formula; method; remark; result
KTaO₃/PbHfₓTi₁₋ₓO₃ (x = 0.5) interface (substrate: SrTiO₃(001)); an ML model of a dielectric-dependent hybrid + SOC; this method failed a lab check; barrier height for electrons going from KTaO₃ to PbHf₀.₅Ti₀.₅O₃ 0.46 eV
β-Al₁.₅In₀.₂₅Ga₀.₂₅O₃/β-(AlₓGa₁₋ₓ)₂O₃ (x = 0.625) interface (substrate: β-In₀.₂₅Ga₁.₇₅O₃(010)); an ML model of a dielectric-dependent hybrid + SOC; this method failed a lab check; barrier height for electrons going from β-Al₁.₅In₀.₂₅Ga₀.₂₅O₃ to β-Al₁.₂₅Ga₀.₇₅O₃ 0.27 eV
SrₓCa₁₋ₓSnO₃ (x = 0.5)/AgTaO₃ interface (substrate: PbHfO₃(001)); an ML model of a dielectric-dependent hybrid + SOC; this method failed a lab check; barrier height for electrons going from Sr₀.₅Ca₀.₅SnO₃ to AgTaO₃ 0.12 eV
β-(InₓGa₁₋ₓ)₂O₃ (x = 0.25)/β-Al₁.₂₅In₀.₅Ga₀.₂₅O₃ interface (substrate: β-Al₀.₅Ga₁.₅O₃(001)); an ML model of a dielectric-dependent hybrid + SOC; this method failed a lab check; barrier height for electrons going from β-In₀.₅Ga₁.₅O₃ to β-Al₁.₂₅In₀.₅Ga₀.₂₅O₃ 0.78 eV
CaₓPb₁₋ₓSnO₃ (x = 0.5)/PbTiO₃ interface (substrate: PbHf₀.₅Ge₀.₅O₃(001)); an ML model of a dielectric-dependent hybrid + SOC; this method failed a lab check; barrier height for electrons going from Ca₀.₅Pb₀.₅SnO₃ to PbTiO₃ -0.61 eV
KNbO₃/SrGeO₃ interface (substrate: KTaO₃(001)); an ML model of a dielectric-dependent hybrid + SOC; this method failed a lab check; barrier height for electrons going from KNbO₃ to SrGeO₃ -0.71 eV
β-Al0.25In0.25Ga1.5O3/β-Al0.75In0.5Ga0.75O3 on β-Al1.25Ga0.75O3(−201); an ML model of a dielectric-dependent hybrid + SOC; this method failed a lab check; barrier height for electrons going from β-Al₀.₂₅In₀.₂₅Ga₁.₅O₃ to β-Al₀.₇₅In₀.₅Ga₀.₇₅O₃ 0.04 eV
Ba₀.₅Ca₀.₅Sn₀.₅Ti₀.₅O₃/PbTiO₃ interface (substrate: Sr₀.₅Pb₀.₅TiO₃(001)); an ML model of a dielectric-dependent hybrid + SOC; this method failed a lab check; barrier height for electrons going from Ba₀.₅Ca₀.₅Sn₀.₅Ti₀.₅O₃ to PbTiO₃ -1.22 eV
PbTiO₃/BaₓSr₁₋ₓTiO₃ (x = 0.5) interface (substrate: BaSnO₃(001)); an ML model of a dielectric-dependent hybrid + SOC; this method failed a lab check; barrier height for electrons going from PbTiO₃ to Ba₀.₅Sr₀.₅TiO₃ 0.06 eV
BaSnO3/PbHfO3 on LaScO3(001); an ML model of a dielectric-dependent hybrid + SOC; this method failed a lab check; barrier height for electrons going from BaSnO₃ to PbHfO₃ 1.31 eV
K0.5Na0.5NbO3/SrSnO3 on LaAlO3(001); an ML model of a dielectric-dependent hybrid + SOC; this method failed a lab check; barrier height for electrons going from K₀.₅Na₀.₅NbO₃ to SrSnO₃ 1.17 eV
NaSbO3/K0.5Ag0.5SbO3 on YAl0.25Lu0.75O3(001); an ML model of a dielectric-dependent hybrid + SOC; this method failed a lab check; barrier height for electrons going from NaSbO₃ to K₀.₅Ag₀.₅SbO₃ -0.70 eV
β-(AlₓGa₁₋ₓ)₂O₃ (x = 0.75)/β-AlInₓGa₁₋ₓO₃ (x = 0.25) interface (substrate: β-Al₀.₅Ga₁.₅O₃(001)); an ML model of a dielectric-dependent hybrid + SOC; this method failed a lab check; barrier height for electrons going from β-Al₁.₅Ga₀.₅O₃ to β-AlIn₀.₂₅Ga₀.₇₅O₃ -0.80 eV
β-Al0.5In0.25Ga1.25O3/β-Al1.5In0.5O3 on β-Ga2O3(−201); an ML model of a dielectric-dependent hybrid + SOC; this method failed a lab check; barrier height for electrons going from β-Al₀.₅In₀.₂₅Ga₁.₂₅O₃ to β-Al₁.₅In₀.₅O₃ 0.73 eV
La₀.₅Bi₀.₅Al₀.₅Sc₀.₅O₃/LaₓBi₁₋ₓScO₃ (x = 0.5) interface (substrate: LaScO₃(001)); an ML model of a dielectric-dependent hybrid + SOC; this method failed a lab check; barrier height for electrons going from La₀.₅Bi₀.₅Al₀.₅Sc₀.₅O₃ to La₀.₅Bi₀.₅ScO₃ 0.18 eV
SrTiO₃/SrSnO₃ interface (substrate: CaZrO₃(001)); an ML model of a dielectric-dependent hybrid + SOC; this method failed a lab check; barrier height for electrons going from SrTiO₃ to SrSnO₃ 0.01 eV